# Estimates from a network trained on simulations (not first-principles results)

Compound, Symmetry, System, Method, Ionization potential (IP) [eV]
yttrium chromium telluride YCrTe3, "Pnma, no. 62", "(121) face, from the bulk band edges", ML-DFT-HSE06, 5.14
InSbO3(11-1) slab, "P2_1, no. 4", from the bulk band edges, ML-DFT-HSE06, 6.48